These notes report only estimates from a machine-learned model of what the named methods would give, not calculations or measurements. Some random noise has been added.

Entry for one Na atom in an interstitial position where Pd5In3 meets Si(111) (remark: an idealized interface): ML-predicted r2SCAN meta-GGA segregation energy (energy change on moving the dopant from inside the semiconductor to its most stable interface site) = -2.5 eV.
With the ML-predicted r2SCAN meta-GGA functional, the interfacial segregation energy (energy at the preferred interface site, taking the semiconductor interior as zero) for B substituting for Si at the interface that Si(001) forms with PtGe2 (remark: an idealized interface) works out to -1.0 eV.
The ML-predicted r2SCAN meta-GGA result for the segregation energy per atom (most stable interface position minus a position inside the semiconductor) of one Fe atom in an interstitial position placed at the Ca-on-Si(001) interface (remark: an idealized interface) is -1.7 eV.
In this work, the segregation energy (minimum dopant energy over interface sites minus its energy within the semiconductor) for P substituting for Si placed at the a-Zr0.9Y0.1O1.95-on-Si(001) interface (remark: an idealized interface; a learned potential made the glass) at the ML-predicted r2SCAN meta-GGA level is about -0.7 eV.
For the W_i defect at the junction of Ti3Cu4 (relaxed from COD 1525233) and Si(110) (remark: an idealized interface), the dopant segregation energy (positive if the dopant prefers the semiconductor interior to every interface site) at the ML-predicted r2SCAN meta-GGA level of theory is -3.6 eV.
ML-predicted r2SCAN meta-GGA puts the bulk-to-interface segregation energy for a substitutional S atom at the boundary between Si(001) and a film of Li (remark: an idealized interface) at about -4.18 eV.
Within ML-predicted r2SCAN meta-GGA, the best-site segregation energy for substitutional Sn on the Si site at the interface between Au and Si(001) (remark: an idealized interface) comes to about -0.50 eV.
The ML-predicted r2SCAN meta-GGA number for the best-site segregation energy of Pd3Pb on SiGe(001) with substitutional Bi on the Si site at the interface (remark: an idealized interface) is -2.2 eV.
